Machine-learning estimates for materials that may not exist

Sc3SeS2 [P63/mmc]; ML-PBEsol; formation enthalpy: -1.90 eV/atom
KCaLa3GeS4 [Cm], (0 1 0) surface plane; ML-r2SCAN; ionization potential (IP): 3.30 eV
LaY3In4S12 [P21/m], (20-1) surface, from the bulk band edges; ML-HSE06; ionization potential (IP): 6.83 eV
NaScO2 [P63/mmc]; ML-r²SCANh; formation enthalpy: -3.13 eV/atom
Sc2NiC [Aea2]; ML-r2SCAN; bulk modulus B: 114 GPa
film of PbS (100) on CoF2 (100); ML-r²SCAN+rVV10 with HSE06 band edges; barrier height for holes going from the film to the substrate: 2.79 eV
amorphous Y69Si31 oxide; ML-r2SCAN (remark: a learned potential made the glass); ε_s: 14.0
trigonal La2O3 (0001)/BAs (111)A junction, lattice match 2; ML-r²SCAN+rVV10 (remark: this method failed a lab check); work of separation: 1.74 J m-2
amorphous Ta60B30Si10 oxide; ML-r2SCAN (remark: a learned potential made the glass); ε_s: 11.8
3C-silver, Ge at infinite dilution; ML-r2SCAN; solution energy relative to the elemental solute: 0.46 eV
film of Bi2Al4O9 (100) on AlP (110); ML-r²SCAN+rVV10 with HSE06 band edges; barrier height for holes going from the film to the substrate: -1.14 eV
amorphous La49Al38C13 oxide; ML-r²SCAN+rVV10 (remark: a learned potential made the glass); formation energy per atom (E_form): -3.42 eV/atom
GeSi3 [I-42d], interstitial H; ML-HSE06 (remark: further charges may be stable); E(+/0) - E_VBM: 0.68 eV
film of Ge (100) on Ba2ZnAs2 (110); ML-r²SCAN+rVV10 with HSE06 band edges; barrier height for holes going from the film to the substrate: 0.44 eV
Rb6Zr2Ge4O15 [Ima2]; ML-HSE06; estimated bandgap energy: 5.21 eV
chromium(II) chloride [P63/mmc], (0001) surface plane; ML-r²SCAN+rVV10; ionization potential (IP): 5.57 eV
Ba3Lu2O6 [I4/mmm]; ML-G0W0 with spin-orbit coupling; estimated bandgap energy: 4.21 eV
Na7Ti13O26 [P-1]; ML-r2SCAN; bulk modulus B: 110 GPa
V3Cu2Sn4BiS14 [Pm]; ML-r²SCAN+rVV10; estimated bandgap energy: 0.04 eV
RaPt [Cmcm], (1 5 0) surface plane; ML-r2SCAN; surface formation energy: 0.55 J m-2
BiTiNbO6 [P-31c], (11-24) surface, from the bulk band edges; ML-r2SCAN; ionization potential (IP): 6.10 eV
BaCaSi3 [Cmce], (312) surface; ML-r2SCAN; surface formation energy: 0.66 J m-2
In2WO6 [P42/mnm], V_W defect, optimal growth conditions for forming the defect; ML-r²SCAN with HSE06 band edges (remark: further charges may be stable); formation energy with the Fermi level at midgap: 8.60 eV
V5GaIr4Rh2 [P31m], (0001) surface plane; ML-RPBE; RPBE adsorption energy of N: 0.02 eV
melt-quenched amorphous Se0.68Bi0.32; ML-r²SCAN+rVV10 (remark: a learned potential made the glass); modulus of elasticity: 21.3 GPa
Nb3PbC [Cmcm], (010) surface; ML-r2SCAN; E_vac − E_F: 4.33 eV
a-SiO2/a-HfO2 interface with Sr–Zr oxide interlayer (cation ratio 75:25); ML-r2SCAN (remark: a learned potential made the glass; this method failed a lab check; the HfO2 is largely crystalline); threshold voltage shift ΔV_th: -0.946 V
Mg2Zr [Fddd], (0 1 0) surface plane; ML-r2SCAN; E_vac − E_F: 3.68 eV
RuZn3/AlP (110) metal-semiconductor junction; ML-r2SCAN; interface energy per unit area: 0.97 J m-2
FeTh2N3 [Immm], (0 0 1) surface plane; ML-r2SCAN; E_ads(H) from r2SCAN: -0.24 eV
Ga3VO6 [Cm]; ML-r²SCAN+U and HSE06; total (electronic + ionic) dielectric constant: 13.4
amorphous Ag57Al27Zr16 oxide; ML-r²SCAN+rVV10 (remark: a learned potential made the glass); formation energy per atom (E_form): -2.08 eV/atom